P4₂/mnm SnO₂(101) with a Fm3̄m SrS(100) overlayer, lattice match 2 by ML-r2SCAN+rVV10 with HSE06 band edges => valence-band edge of SrS above that of SnO₂ 1.66 eV
Pnma SrCO₃(100) with an Ibam SiS₂(110) overlayer, lattice match 2 by ML-r2SCAN+rVV10 with HSE06 band edges => valence-band edge of SiS₂ above that of SrCO₃ 0.28 eV
P4/nmm PbClF(001) with a Fm3̄m Cs₂PbCl₆(111) overlayer by ML-r2SCAN+rVV10 with HSE06 band edges => valence-band edge of Cs₂PbCl₆ above that of PbClF -0.22 eV
P3̄m1 ZrS₂(0001) with a P4₂/nmc Zn₃P₂(001) overlayer by ML-r2SCAN+rVV10 with HSE06 band edges => valence-band edge of Zn₃P₂ above that of ZrS₂ 1.30 eV
F4̄3m SiGe(110) with a Fm3̄m MnS(100) overlayer by ML-r2SCAN+rVV10 with HSE06 band edges => valence-band edge of MnS above that of SiGe -1.30 eV
P2/c MgWO4(010) on F-43m ScNiBi(110), fit 2 by ML-r2SCAN+rVV10 with HSE06 band edges => valence-band edge of MgWO₄ above that of ScNiBi -4.46 eV
P4mm BaTiO₃(110) with a Fm3̄m Na₂S(110) overlayer by ML-r2SCAN+rVV10 with HSE06 band edges => valence-band edge of Na₂S above that of BaTiO₃ 1.10 eV
R-3m RbSmS2(10-14) on I-4 Cu2ZnSnS4(100) by ML-r2SCAN+rVV10 with HSE06 band edges (remark: 4f levels left out) => valence-band edge of RbSmS₂ above that of Cu₂ZnSnS₄ -0.04 eV
P4mm PbTiO₃(100) with a R3̄m NaYS₂(0001) overlayer by ML-r2SCAN+rVV10 with HSE06 band edges => valence-band edge of NaYS₂ above that of PbTiO₃ 0.50 eV
Pm3̄m SrTiO₃(100) with a R3̄m BaSiF₆(101̄0) overlayer by ML-r2SCAN+rVV10 with HSE06 band edges => valence-band edge of BaSiF₆ above that of SrTiO₃ -3.45 eV
Pm3̄m SrTiO₃(100) with a R3̄m Cs₂O(101̄4) overlayer by ML-r2SCAN+rVV10 with HSE06 band edges => valence-band edge of Cs₂O above that of SrTiO₃ 1.29 eV
I4mm Pb₂ZrTiO₆(100) [perovskite (110)] with an I4₁/a CaMoO₄(101) overlayer by ML-r2SCAN+rVV10 with HSE06 band edges => valence-band edge of CaMoO₄ above that of Pb₂ZrTiO₆ -1.87 eV
Pm-3m KMgH3(110) on I-42m Cu2ZnSiTe4(001) by ML-r2SCAN+rVV10 with HSE06 band edges => valence-band edge of KMgH₃ above that of Cu₂ZnSiTe₄ -2.15 eV
P4₂/mnm SnO₂(101) with a P6₃/mmc MoSe₂(0001) overlayer, lattice match 2 by ML-r2SCAN+rVV10 with HSE06 band edges => valence-band edge of MoSe₂ above that of SnO₂ 2.57 eV
P4₂/mbc PdSe(100) with a Pn3̄m SiC₂N₄(100) overlayer by ML-r2SCAN+rVV10 with HSE06 band edges => valence-band edge of SiC₂N₄ above that of PdSe -1.16 eV
Cmcm BaZnOS(001) with a R3̄m RbHoSe₂(0001) overlayer, lattice match 2 by ML-r2SCAN+rVV10 with HSE06 band edges (remark: 4f levels left out) => valence-band edge of RbHoSe₂ above that of BaZnOS 2.45 eV
Ibam Ba₂ZnSb₂(010) with a P6₃/mmc GaS(0001) overlayer by ML-r2SCAN+rVV10 with HSE06 band edges => valence-band edge of GaS above that of Ba₂ZnSb₂ -2.17 eV
Pm3̄m RbCaF₃(110) with a R3̄ MgPSe₃(0001) overlayer by ML-r2SCAN+rVV10 with HSE06 band edges => valence-band edge of MgPSe₃ above that of RbCaF₃ 2.96 eV
F-43m InSb(110) on P21/c ZnAs2(100) by ML-r2SCAN+rVV10 with HSE06 band edges => valence-band edge of InSb above that of ZnAs₂ 0.16 eV
Pnma Sr3GeO(100) on F-43m SiC(100), fit 2 by ML-r2SCAN+rVV10 with HSE06 band edges => valence-band edge of Sr₃GeO above that of SiC 1.59 eV
P2₁/m ZrSe₃(001) with an Ibam Na₃AgO₂(110) overlayer by ML-r2SCAN+rVV10 with HSE06 band edges => valence-band edge of Na₃AgO₂ above that of ZrSe₃ 0.17 eV
Pnma GdScO₃(001) with a F4̄3m ZnS(110) overlayer by ML-r2SCAN+rVV10 with HSE06 band edges (remark: 4f levels left out) => valence-band edge of ZnS above that of GdScO₃ 1.02 eV
R3̄m NaRhO₂(0001) with a Fm3̄m PbTe(111) overlayer by ML-r2SCAN+rVV10 with HSE06 band edges => valence-band edge of PbTe above that of NaRhO₂ 0.94 eV
Pnma CaSnO₃(100) with a Pnma Sr₂Si(100) overlayer, lattice match 2 by ML-r2SCAN+rVV10 with HSE06 band edges => valence-band edge of Sr₂Si above that of CaSnO₃ 3.90 eV